Properties predicted by machine learning for real and hypothetical materials

[ML-DFT (r2SCAN)] YGa2/InGaAs2(001) Schottky contact: interfacial energy = 0.07 J/m²
[ML-hybrid DFT (HSE06)] Br6RbSrY (space group P-31c): estimated energy gap = 5.79 eV
[ML-r2SCAN+rVV10] amorphous indium-titanium-silicon-antimony (15 at.% In, 11 at.% Ti, 63 at.% Si and 11 at.% Sb) (remark: a learned potential made the glass): energy of formation = 0.10 eV atom⁻¹
[ML-DFT (r2SCAN)] Y5ZrCu4 (space group P4/mmm): modulus of elasticity in shear = 34.7 GPa
[ML-DFT-PBEsol] Ca2Ga3 (space group Immm), (011) surface: work function Φ = 3.23 eV
[ML-DFT (r2SCAN)] LuO7Sn2Tb (space group Fmm2): conduction-band effective mass = 0.36 mₑ
[ML-DFT-PBEsol] Ta2Au6Al (space group P21): K_0 = 183 GPa
[ML-DFT (r2SCAN)] Al2Hf3P2 (space group P63/mmc): K_0 = 131 GPa
[ML-r2SCAN+rVV10 with HSE06 band edges] monolayer α-In2Se3 (octahedral In down) on NbS2 (remark: this method failed a lab check): electron Schottky barrier = 0.71 eV
[ML-r2SCAN with HSE06 band edges] F4MgSr (space group Cmc21), Li on the Sr site (Li_Sr), at the chemical potential limit most favorable to the defect (remark: further charges may be stable): formation energy with the Fermi level at midgap = -0.88 eV
[ML-DFT (r2SCAN)] BaNa2Nb2O7 (space group I4/mmm): K_0 = 109 GPa
[ML-r2SCAN+rVV10] amorphous arsenic-antimony-tellurium (15 at.% As, 22 at.% Sb and 63 at.% Te) (remark: a learned potential made the glass): modulus of elasticity = 20.7 GPa
[ML-r2SCAN with HSE06 band edges] Ta3Au/AlGaN2(0001) Schottky contact (remark: this method failed a lab check): electron Schottky barrier = 0.90 eV
[ML-DFT (r2SCAN)] Cr3Ge2N2 (space group P222): modulus of elasticity in shear = 76 GPa
[ML-r2SCAN+rVV10] I-42m V3S(100) on R-3m Sr2NI(11-20) (remark: this method failed a lab check): work of separation W_sep = 1.52 J/m²
[ML-r2SCAN+rVV10] BiLaO6Sb (space group P-1): estimated energy gap = 1.24 eV
[ML-r2SCAN+rVV10] amorphous Hf23.7Zr7.1Al3O66.2 (remark: a learned potential made the glass): modulus of elasticity = 149 GPa
[ML-r2SCAN+rVV10 with HSE06 band edges] α-Al(111)/cuprite Cu2O(110) Schottky contact (remark: this method failed a lab check): electron Schottky barrier = 0.80 eV
[ML-HSEsol] AgAl3Sb2Te2 (space group P-4m2) (remark: without LO-TO splitting): highest phonon wavenumber at q = 0 (without LO–TO splitting) = 352 cm⁻¹
[ML-DFT (r2SCAN)] Cu4Si (space group I4/m): enthalpy of formation = -0.04 eV atom⁻¹
[ML-r2SCAN+U] Cl2Mg7O18Te6 (space group R-3): conduction-band effective mass = 2.69 mₑ
[ML-r2SCAN+rVV10] F-43m InP(110) on Pm-3m SrTiO3(100), fit 3 (remark: this method failed a lab check): work of separation W_sep = 0.61 J/m²
[ML-DFT (r2SCAN)] (010)-oriented AsBiO4 surface (space group Pbcn): specific surface energy = 0.46 J/m²
[an ML model of the study of a defect (r2SCAN, against HSE06's band edges, with one trapped carrier's self-interaction removed)] zircon-type O4SiZr, H interstitial defect (H_i) (remark: further charges may be stable): defect formation energy at mid-gap under the most favorable growth conditions = 1.34 eV
[ML-DFT (r2SCAN)] La13RuSe (space group P4/mmm): enthalpy of formation = -0.30 eV atom⁻¹
[ML-r2SCAN+rVV10] B2Se6Sr3 (space group C2/c): modulus of elasticity in shear = 18.5 GPa
[ML-DFT (r2SCAN)] AgAlCe2Pt12Zr2 (space group Pm): enthalpy of formation = -1.00 eV atom⁻¹
[ML-DFT-PBEsol] MgCo6As2P2 (space group Amm2): modulus of elasticity in shear = 85 GPa
[ML-r2SCAN+rVV10] (114)-oriented AgCu2GaTe4 surface (space group I-42m): specific surface energy = 0.51 J/m²
[ML-DFT (r2SCAN)] Ca2MgSnF2 (space group P63/mmc): modulus of elasticity in shear = 30.9 GPa
[ML-r2SCAN+rVV10 with HSE06 band edges] R-3m PdCoO2(01-12) on P42/nmc HfO2(001) (remark: this method failed a lab check): electron Schottky barrier = 2.63 eV
[an ML model of the study of adsorption in HSE06+D4 (starting from r2SCAN's structures)] (001)-oriented O12Si5Sn2 surface (space group P1): F adsorption energy (HSE06+D4) = 0.61 eV